Properties predicted by machine learning for possibly hypothetical materials.

ML-r²SCAN predicts that Ni4Si(0001) surface (R-3m, rhombohedral) has an electron work function of 4.83 eV.

ML-r²SCAN predicts that Y4NiSe(102) surface (Pnma, orthorhombic) has a surface energy of 0.98 J/m^2.

ML-r2SCAN+rVV10 with HSE06 band edges predicts that ZrSi(010)/hexagonal MoS2(0001) (remark: this method failed a lab check) has an electron barrier height of 0.50 eV.

ML-r2SCAN+rVV10 gives RuBrCl3 (C2/m, monoclinic) (remark: without LO-TO splitting) a highest Γ-point phonon frequency of 361 cm^-1.

ML-r2SCAN+rVV10 gives Li3Zr4Pt4In3Ge (R3m, rhombohedral) a formation enthalpy of -0.91 eV per atom.

ML-r2SCAN+rVV10 with HSE06 band edges predicts that Se on Cl's site in ThCl4 (I41/amd) (in the growth that favours it most) (remark: further charges may be stable) has an energy of defect formation with the Fermi level at the gap centre of 1.16 eV.

ML-r²SCAN gives Al and Co on each other's sites in Co2TiAl (Fm-3m) (charge: 0) a close anti-site pair energy of 1.95 eV.

ML-r2SCAN+rVV10 predicts that AgBe2BTe4 (I-42m, tetragonal) (remark: without LO-TO splitting) has a highest Γ-point phonon frequency of 564 cm^-1.

ML-r²SCAN predicts that Li8N2Se (I4_1md, tetragonal) has a formation enthalpy of -0.73 eV per atom.

ML-r2SCAN+rVV10 predicts that Rb2Ag2ZrSe4 (C222, orthorhombic) has a hole eff. mass of 0.91 mₑ.

ML-r2SCAN+D4 predicts that copper(II) sulfide(10-13) surface (P-3m1, trigonal) has an electron work function of 5.54 eV.

ML-r²SCAN predicts that CrV3O6 (Ia-3) (remark: without LO-TO splitting) has a highest Γ-point phonon frequency of 658 cm^-1.